| formula | space group | system | method | remark | result |
|---|---|---|---|---|---|
| AgZnInTe3 | Cm | Mo_In, in the growth that favours it most | ML-r²SCAN+rVV10 with HSE06 band edges | further charges may be stable | defect formation energy with EF halfway between the VBM and CBM 2.1 eV |
| amorphous As27Sb27Si7S36Te3 | - | - | ML-r²SCAN+D3 | a learned potential made the glass | formation energy per atom -0.1 eV/atom |
| WZrO4 | C2/m | - | ML-HSE06 | - | predicted band gap 1.1 eV |
| spinel CuRh2Se4 | - | - | ML-r²SCAN, from the Fermi surface | - | mean plasma energy ħω_p 2.1 eV |
| Nb3Zn9Te4 | R-3m | - | ML-HSE06 | - | predicted band gap 0.0 eV |
| VFe2Ni | F-43m | - | ML-r2SCAN | - | resistivity ρ at 300 K 24 μΩ·cm |
| LiGaTe2 | I4/mcm | (110) surface plane | ML-r²SCAN+rVV10 | - | VBM depth below vacuum 4.6 eV |
| Si3NiPt2 | P63/mmc | - | ML-r2SCAN | - | predicted band gap 0.0 eV |